Machine-learning estimates, not calculations

ML-estimated r2SCAN+rVV10 run on Pb(001) deposited on RhSi(001) (remark: this method has passed no lab check, and failed one on pairs that react) finished: interface separation energy = 1.44 J/m²
ML-estimated r2SCAN+rVV10 run on hexagonal CuS(0001)/hexagonal NbB₂(0001) finished: work of separation per unit area = 4.1 J/m²
ML-estimated r2SCAN+rVV10 run on cubic HoTl(110)/hexagonal ZnO(112̄0) (remark: this method failed a lab check: work of separation) finished: work of separation per unit area = 2.23 J/m²
ML-estimated r2SCAN+rVV10 run on pyroxene-type BiGaO₃(100)/tetragonal K₂PdCl₄(001) finished: work of separation per unit area = 0.39 J/m²
ML-estimated r2SCAN+rVV10 run on tetragonal Fe₂B(101)/orthorhombic AlInN₂(110) [wurtzite (10-10)] (remark: this method failed a lab check: work of separation) finished: work of separation per unit area = 1.91 J/m²
ML-estimated r2SCAN+rVV10 run on orthorhombic CaAg(111)/orthorhombic PbCl₂(101) (remark: this method failed a lab check: work of separation) finished: work of separation per unit area = 1.3 J/m²
ML-estimated r2SCAN+rVV10 run on orthorhombic AuSn₄(010)/tetragonal SnO₂(110) (remark: this method failed a lab check: work of separation) finished: work of separation per unit area = 1.24 J/m²
ML-estimated r2SCAN+rVV10 run on trigonal Sb₂Te(0001)/rhombohedral Sb₂Te₃(0001) (remark: this method failed a lab check: work of separation) finished: work of separation per unit area = 0.37 J/m²
ML-estimated r2SCAN+rVV10 run on tetragonal Ti₅Te₄(110)/orthorhombic SrH₂(100) (remark: this method failed a lab check: work of separation) finished: work of separation per unit area = 0.97 J/m²
ML-estimated r2SCAN+rVV10 run on cubic NiAl(110)/cubic LaPt₂(110) finished: work of separation per unit area = 3.02 J/m²
ML-estimated r2SCAN+rVV10 run on TiSi₂(010) (Fddd)/cubic YH₂(111) finished: work of separation per unit area = 1.83 J/m²
ML-estimated r2SCAN+rVV10 run on Pnma BaI2(001) on C2/c ZnSiO3(100) finished: work of separation per unit area = 1.07 J/m²
ML-estimated r2SCAN+rVV10 run on P-421m BaSe3(100) on F-43m CdSe(111)A finished: work of separation per unit area = 0.85 J/m²
ML-estimated r2SCAN+rVV10 run on I4/mmm Rb2HgO2(110) on I4/mcm KInTe2(100) finished: work of separation per unit area = 0.24 J/m²
ML-estimated r2SCAN+rVV10 run on L21 Co₂FeAl(110)/tetragonal AlGaAs₂(112) [zincblende (110)] (remark: this method failed a lab check: work of separation) finished: work of separation per unit area = 2.27 J/m²
ML-estimated r2SCAN+rVV10 run on P63/mmc Cd(0001) on Pnma TiSi(110) finished: work of separation per unit area = 1.45 J/m²